ML estimates for real and hypothetical materials:

At the ML-r2SCAN with HSE06's shift level, amorphous B95Sr5 oxynitride with 11% N (remark: a learned potential made the glass; this method failed a lab check) shows a predicted Tauc bandgap E_g of 6.21 eV. According to ML-r2SCAN with HSE06's shift, amorphous germanium-selenium (11 at.% Ge and 89 at.% Se) (remark: a learned potential made the glass; this method failed a lab check) has a predicted Tauc bandgap E_g of 1.59 eV. At the ML-r2SCAN with HSE06's shift level, a-Sc₁₃.₉Al₁₂Hf₁₂Zr₂O₄₆.₉N₁₃.₂ (remark: a learned potential made the glass; this method failed a lab check) shows a predicted Tauc bandgap E_g of 4.04 eV. According to ML-r2SCAN with HSE06's shift, amorphous Ge15Te55S30 (remark: a learned potential made the glass; this method failed a lab check) has a predicted Tauc bandgap E_g of 0.78 eV. According to ML-r2SCAN with HSE06's shift, amorphous Pb53Ti41Bi6 oxide (remark: a learned potential made the glass; this method failed a lab check) has a predicted Tauc bandgap E_g of 3.36 eV. At the ML-r2SCAN with HSE06's shift level, amorphous antimony-tellurium (42 at.% Sb and 58 at.% Te) (remark: a learned potential made the glass; this method failed a lab check) shows a predicted Tauc bandgap E_g of 0.63 eV. According to ML-r2SCAN with HSE06's shift, amorphous Hf81Ta15Si4 oxide (remark: a learned potential made the glass; this method failed a lab check) has a predicted Tauc bandgap E_g of 5.08 eV. At the ML-r2SCAN with HSE06's shift level, a-Al-Sc-Hf-O (cation ratio Al:Sc:Hf = 48:29:23) (remark: a learned potential made the glass; this method failed a lab check) shows a predicted Tauc bandgap E_g of 5.73 eV. According to ML-r2SCAN with HSE06's shift, amorphous Sb24As7S59Te10 (remark: a learned potential made the glass; this method failed a lab check) has a predicted Tauc bandgap E_g of 1.45 eV. At the ML-r2SCAN with HSE06's shift level, amorphous Zr62La23Ta15 oxide (remark: a learned potential made the glass; this method failed a lab check) shows a predicted Tauc bandgap E_g of 5.06 eV. According to ML-r2SCAN with HSE06's shift, amorphous iron-germanium-tellurium-selenium (20 at.% Fe, 33 at.% Ge, 19 at.% Te and 28 at.% Se) (remark: a learned potential made the glass; this method failed a lab check) has a predicted Tauc bandgap E_g of 1.05 eV. At the ML-r2SCAN with HSE06's shift level, amorphous Ag12Si10Se51Te27 (remark: a learned potential made the glass; this method failed a lab check) shows a predicted Tauc bandgap E_g of 0.74 eV. According to ML-r2SCAN with HSE06's shift, a-Si₃₃.₄Te₄.₆O₃₄.₁N₂₇.₉ (remark: a learned potential made the glass; this method failed a lab check) has a predicted Tauc bandgap E_g of 3.91 eV. At the ML-r2SCAN with HSE06's shift level, amorphous Se29Ga27Si11Te33 (remark: a learned potential made the glass; this method failed a lab check) shows a predicted Tauc bandgap E_g of 1.27 eV. According to ML-r2SCAN with HSE06's shift, a-Te-Al-O (cation ratio Te:Al = 52:48) (remark: a learned potential made the glass; this method failed a lab check) has a predicted Tauc bandgap E_g of 3.89 eV. According to ML-r2SCAN with HSE06's shift, amorphous germanium-tellurium-sulfur (36 at.% Ge, 26 at.% Te and 38 at.% S) (remark: a learned potential made the glass; this method failed a lab check) has a predicted Tauc bandgap E_g of 0.95 eV.